Estimates, from a fitted model

ML-estimated band gap [electron-volts]
CsLa5Cd4S12: 2.7
B3AgO5: 4.1
CrRuO3: 0.74
ZnGeS3: 3.0
NaBa2H3S2O10: 7.1
Ba3Sn1.54Bi1.46Se8: 1.3
Ag2CdSI2: 2.4
Al2TeS4 (I4/m, #87): 2.5
Sn3IrAs3: 0.36
Nb2SiS5: 1.0
ZnSiSb2: 1.2
TbYO3: 5.4
Os0.75Ru0.25O2 (Pbcn, #60): 0.49
CoC2(SAs)2: 1.7
NaCdN: 0.8
Mn2N0.7C6.3S2O7: 3.8
Na3MnO4: 1.9
CsFe0.75Ni0.25I3: 1.8
Lu0.4Y0.6VO3: 1.4
Ir0.67S1.94Se0.06: 1.5
BaEr2Se3.75S0.25: 2.2
KY(PS3)2 (P2_1/c, #14): 3.1
Tl3Ga2CIBr9: 2.9
Rb2MgSnSe4 (I-42m, #121): 2.4
ZnCr0.39Fe1.61O4: 1.8
Rb2Se0.4S0.6: 2.4
ordered Hf0.5Ti0.5S2 (P2/m, #10): 1.0
Bi0.1HoNi0.92Sb0.9: 0.10
Sn7MoSe16: 1.0
Li4.51Y0.49SeO6: 5.0
Cs3Ta3In2O12: 4.3
ZnC2O2: 3.9